A fitted model's guesses for materials that may not exist (not first-principles results):

ML-r²SCAN run on Sr2Sc3ZnAl4 (F-43m) finished: plasma frequency = 2.58 eV